ML-r²SCAN gives Ba2La3Hf3Ir4 [No. 72] a predicted bandgap of 0.0 eV.